Surrogate-model predictions

Compound & Space group & System & Method & Remark & Result \\
\hline
sapphire (Al$_2$O$_3$) & - & copper–tungsten defect pair ($\mathrm{Cu_{i}}$–$\mathrm{W_{Al}}$) & ML-estimated HSE & shallow levels aren't counted & (4+/3+) level relative to the valence band maximum 2.08 eV \\
C & Fd-3m & potassium–arsenic defect pair ($\mathrm{K_{i}}$–$\mathrm{As_{C}}$) & surrogate HSE & shallow levels aren't counted & (0/-) level relative to the valence band maximum 5.08 eV \\